Learned estimates of DFT results for known or invented materials (not calculations)

We ran ML-DFT-r2SCAN on Nb10V5B4C6 (space group R32, no. 155) and found that its resistivity ρ at 300 K is 44.3 μΩ cm.
We ran ML-DFT-r2SCAN on La2NiSi3 (space group P-62m) and found that its resistivity ρ at 300 K is 56 μΩ cm.